According to ML-DFT (r2SCAN), crystalline IrTl on an a-HfO2 substrate (remark: a learned potential made the glass) has a work per unit area to separate the interface without relaxation of 0.63 J/m^2.

At the ML-DFT (r2SCAN) level, OsPt on an a-HfO2 substrate, with 7 interfacial O atoms per nm² (remark: a learned potential made the glass) shows a work per unit area to separate the interface without relaxation of 2.07 J/m^2.

According to ML-DFT (r2SCAN), AuCr on an a-ZrO2 substrate (remark: a learned potential made the glass) has a work per unit area to separate the interface without relaxation of 1.61 J/m^2.

At the ML-DFT (r2SCAN) level, Sr3Cd on amorphous HfO2 (remark: a learned potential made the glass) shows a work per unit area to separate the interface without relaxation of 2.47 J/m^2.

At the ML-DFT (r2SCAN) level, crystalline MoIr on an a-HfSiO4 substrate (remark: a learned potential made the glass) shows a work per unit area to separate the interface without relaxation of 1.72 J/m^2.

According to ML-DFT (r2SCAN), crystalline Hf3TaN4 on amorphous ZrO2 (remark: a learned potential made the glass) has a work per unit area to separate the interface without relaxation of 1.61 J/m^2.

According to ML-DFT (r2SCAN), GaPt on an a-Al2O3 substrate, with 4.5 interfacial O atoms per nm² (remark: a learned potential made the glass) has a work per unit area to separate the interface without relaxation of 2.58 J/m^2.

At the ML-DFT (r2SCAN) level, largely disordered Zr3Ba on an a-Al2O3 substrate, with 7 interfacial O atoms per nm² (remark: a learned potential made the glass) shows a work per unit area to separate the interface without relaxation of 2.52 J/m^2.

According to ML-DFT (r2SCAN), crystalline Hf3AlN4 on amorphous Al2O3 (remark: a learned potential made the glass) has a work per unit area to separate the interface without relaxation of 1.60 J/m^2.

At the ML-DFT (r2SCAN) level, largely disordered GaZr on amorphous Al2O3 (remark: a learned potential made the glass) shows a work per unit area to separate the interface without relaxation of 2.56 J/m^2.

At the ML-DFT (r2SCAN) level, crystalline Mo3Rh on an a-HfO2 substrate, with 2 interfacial O atoms per nm² (remark: a learned potential made the glass) shows a work per unit area to separate the interface without relaxation of 2.84 J/m^2.

At the ML-DFT (r2SCAN) level, AlPt on an a-SiO2 substrate (remark: a learned potential made the glass) shows a work per unit area to separate the interface without relaxation of 0.71 J/m^2.

According to ML-DFT (r2SCAN), Pt3Co on an a-HfO2 substrate (remark: a learned potential made the glass) has a work per unit area to separate the interface without relaxation of 1.67 J/m^2.

At the ML-DFT (r2SCAN) level, crystalline TaYN2 on an a-SiO2 substrate (remark: a learned potential made the glass) shows a work per unit area to separate the interface without relaxation of 1.46 J/m^2.

According to ML-DFT (r2SCAN), largely disordered Ni3Hf on an a-ZrO2 substrate, with 7 interfacial O atoms per nm² (remark: a learned potential made the glass) has a work per unit area to separate the interface without relaxation of 3.74 J/m^2.

According to ML-DFT (r2SCAN), W3Nb on an a-ZrO2 substrate (remark: a learned potential made the glass) has a work per unit area to separate the interface without relaxation of 3.28 J/m^2.

According to ML-DFT (r2SCAN), crystalline TaN on an a-SiO2 substrate (remark: a learned potential made the glass) has a work per unit area to separate the interface without relaxation of 0.58 J/m^2.

At the ML-DFT (r2SCAN) level, CoPd on an a-HfSiO4 substrate (remark: a learned potential made the glass) shows a work per unit area to separate the interface without relaxation of 0.77 J/m^2.

At the ML-DFT (r2SCAN) level, largely disordered La3Ru on an a-ZrO2 substrate (remark: a learned potential made the glass) shows a work per unit area to separate the interface without relaxation of 4.20 J/m^2.

At the ML-DFT (r2SCAN) level, AuRu on an a-Al2O3 substrate (remark: a learned potential made the glass) shows a work per unit area to separate the interface without relaxation of 0.52 J/m^2.

At the ML-DFT (r2SCAN) level, Mg3Sn on an a-HfO2 substrate, with 4.5 interfacial O atoms per nm² (remark: a learned potential made the glass) shows a work per unit area to separate the interface without relaxation of 3.33 J/m^2.

According to ML-DFT (r2SCAN), In3Hf on an a-ZrO2 substrate (remark: a learned potential made the glass) has a work per unit area to separate the interface without relaxation of 1.05 J/m^2.

At the ML-DFT (r2SCAN) level, crystalline Hf3YC4 on amorphous ZrO2 (remark: a learned potential made the glass) shows a work per unit area to separate the interface without relaxation of 4.18 J/m^2.

At the ML-DFT (r2SCAN) level, crystalline MoTiC2 on amorphous ZrO2 (remark: a learned potential made the glass) shows a work per unit area to separate the interface without relaxation of 1.48 J/m^2.